Rough figures, taken from calculations and perturbed at random

Formula & System & Functional & Pair binding energy (C_N(+1) + Mg_Al(-1) → C_N–Mg_Al(0)) [eV] \\
\hline
w-AlN & first-neighbour pair formed by the Mg_Al substitutional defect and substitutional C on the N site & approximate HSE06 & 0.89 \\